Machine-learning estimates, not calculations

crystal  case  functional  result
polar orthorhombic HfO2  B on Hf's site next to Mn on Hf's site  ML-estimated HSE06  binding energy of the neutral pair 0.94 eV
α-SnO  nearest-neighbour pair of an interstitial N atom and the Be interstitial  ML-predicted HSE06  binding energy (Fermi level at mid-gap) 1.43 eV